These calculated values have been blurred a little, so none is exact.

With approximate r2SCAN+rVV10 with HSE06 band edges, the electron barrier for tetragonal SnO2(100) with a cubic ThSe(100) overlayer (remark: this method failed a lab check: a barrier's change between two metals on one substrate) is about -0.42 eV.
[approximate HSE] The binding energy (positive if they attract) (B_Si(0) + C_Si(0) → B_Si–C_Si(0)) for a C-on-Si antisite next to a B dopant on a Si site (C_{Si}–B_{Si}) in 4H-SiC (P63mc, hexagonal) is 0.2 eV.
If you need the shift of the electron barrier for the In-on-Si defect in atomic layer 2 (site 4, next to 4 Si atoms) of the Si/amorphous Ti0.50Si0.50 junction, sample 24, approximate HSE06+SOC gives about 0.34 eV.
Property: binding energy (positive if they attract) (between neutral defects); system: a Si vacancy next to a Ti dopant on a Si site (V_{Si}–Ti_{Si}) in 4H-SiC (remark: Ti_Si–v_Si(0) can rearrange into a lower defect; Ti_Si–v_Si can rearrange into a lower defect; v_Si can rearrange into a lower defect); approximate HSE value: about 0.0 eV.
Approximate HSE | a C dopant on a Si site next to a C dopant on a Si site (C_{Si}–C_{Si}) in beta-Si3N4 (P63/m, hexagonal) | binding energy (positive if they attract) (between neutral defects) | about 0.0 eV
The approximate r²SCAN result for the binding energy (positive if they attract) (C_B(+1) + H_i(+1) → C_B–H_i(+2)) of H at an interstitial site next to a C dopant on a B site (H_{i}–C_{B}) in c-BN is -1.11 eV.
Density functional theory with approximate r2SCAN with hybrid band edges puts the electron barrier for amorphous Ta0.8B0.2O2.3 on top of Si3Ge (remark: a learned potential made the glass; this method failed its lab check) at about 0.52 eV.
Going by approximate HSE, the segregation energy (from the interior of Si0.5Ge0.5) for Ga in place of Ge or Si at the interface of Si0.5Ge0.5 on Ge(001) (1.55×10¹⁴ per cm²) (remark: the alloy is an ordered stand-in) should be -0.16 eV.
The value we adopt for the approximate HSE binding energy (positive if they attract) (between neutral defects) of N on O's site next to Zr on Al's site in α-Al2O3 (R-3c) is about 3.81 eV.
The approximate r²SCAN number for the activation energy of diffusion of diffusion of the Si_{Cu}-V_{Cu} complex in Cu (Fm-3m, cubic, fcc) is about 1.70 eV.
The value we adopt for the approximate HSE metastable transition level below conduction band (0/-1) of a P dopant on a N site next to a Li dopant on a Ga site (P_{N}–Li_{Ga}) in wurtzite GaN (P63mc, hexagonal) (remark: Li_Ga–P_N can rearrange into a lower defect) is 2.3 eV.
According to approximate PBE0, the transition level above valence band (-2/-3) for C on N's site next to Li on Al's site in wurtzite AlN (P63mc) (remark: C_N–Li_Al can rearrange into a lower defect) equals 4.4 eV.
The approximate r2SCAN+rVV10 with HSE06 band edges data give the electron barrier for C2/m CuAl(001) on I4/mmm Sr2ZnN2(001) (remark: this method failed a lab check: a barrier's change between two metals on one substrate) as 0.94 eV.
This section concerns Ca migration by the vacancy mechanism in In2O3 (Ia-3, bixbyite, on In's site, paired with a vacancy of In, charge -4) (remark: The guest and the vacancy have formal charges of one sign, so they may repel, and be kept together only by the definition), whose migration barrier (in all three dimensions) in approximate HSE is 2.1 eV.
Q: What is the approximate r2SCAN (VASP, relaxed) segregation energy from the bulk for the P-on-Si defect in atomic layer 5 (site 1, next to 4 Si atoms) of the Si/amorphous Ti0.33Si0.67 junction, sample 1? A: about -0.3 eV.
The value we adopt for the approximate r²SCAN migration barrier (in all three dimensions) of interstitial Ge (Ge_{i}) diffusion in BAs (F-43m, cubic, zinc-blende, +2 charge state) (remark: In r2SCAN a form with the displaced host atom further from the guest, or the host further rearranged, lies up to 0.7 eV below the lowest compact form) is about 2.3 eV.
For ZrSeS on Mo0.25W0.75Te2 (remark: unreliable, as it has next to no gap), the approximate r2SCAN+rVV10 with HSE06 band edges electron barrier from the lower sheet into the upper is -1.34 eV.
Approximate HSE puts the binding energy (positive if they attract) (Fermi level at the conduction band's bottom) for a Zn dopant on a Ga site next to a N dopant on an As site (Zn_{Ga}–N_{As}) in ZB GaAs at about 0.1 eV.
